Machine-learning estimates, not calculations

tetragonal SrTiO3 (I4/mcm), Sr on Ti's site next to interstitial Cl
functional: ML-estimated HSE06
binding energy (positive if they attract) (Sr_Ti(-2) + Cl_i(+1) → Sr_Ti–Cl_i(-1)): 0.49 eV

cubic AsB (F-43m), Re–C defect pair (ReB–CAs)
functional: surrogate HSE06
binding energy (positive if they attract) (Fermi level at the conduction band's bottom): 0.72 eV

zinc-blende InP, S–Cl defect pair (SP–ClP)
functional: ML-predicted HSE06
remark: shallow levels aren't counted
transition level below conduction band (+3/+1): 0.56 eV

α-GaN, Be–S defect pair (Be<sub>i</sub>–S<sub>N</sub>)
functional: ML-HSE06
binding energy (positive if they attract) (between neutral defects): -0.38 eV

C (Fd-3m), Cu–N defect pair (Cu<sub>i</sub>–N<sub>C</sub>)
functional: estimated HSE06
binding energy (positive if they attract) (Fermi level at the conduction band's bottom): 1.88 eV

monoclinic O<sub>2</sub>Zr (P2<sub>1</sub>/c), F–Cr defect pair (F<sub>i</sub>–Cr<sub>i</sub>)
functional: ML-predicted HSE06
binding energy (positive if they attract) (between neutral defects): 3.13 eV

beta-Ga<sub>2</sub>O<sub>3</sub>, Cl–Ge defect pair (Cl<sub>i</sub>–Ge<sub>Ga</sub>)
functional: surrogate HSE06
binding energy (positive if they attract) (Ge_Ga(+1) + Cl_i(-1) → Ge_Ga–Cl_i(0)): 0.57 eV

zinc-blende GaSb (F-43m), vacancy-assisted diffusion of substitutional La on Ga sites, 3+ charge state
functional: ML-HSE06
migration barrier: 2.13 eV